Estimates, from a fitted model

compound | ML-estimated band gap [electron volts]
FeRb3Cl6: 2.2
BiOI0.12Br0.88: 2.2
HoCsGeS4: 3.2
Nb3F8: 1.3
Zn0.79Ca0.21O: 3.5
Mg3Sb0.0995In0.398Bi1.4925Te0.01: 0.12
CuMnNd2O6: 1.1
RbGd0.92Sm0.08P4O12: 7.1
Al2GeTe3: 1.3
Eu4GeS4: 1.4
K4Zr3Te14: 0.9
CuRb4Cl6: 2.4
rubidium hexafluorophosphate: 10.2
TiGeO3: 2.3
Cu0.8835Ag0.0465Cd2.15Cr0.93Se4: 1.2
KNb0.9Ta0.1O3: 3.2
Er2O11S4: 4.9
Si0.19Ge0.81: 0.9
Ba0.05Sr0.95FBiS2: 1.1
Ce0.98La0.02SF: 2.1
Rb4Ge3As0.3B5.7O17: 5.1
Nb2EuSiSe2O6: 1.8
HgInSbSe: 0.20
Ga0.47Sb1.53Te0.3: 0.44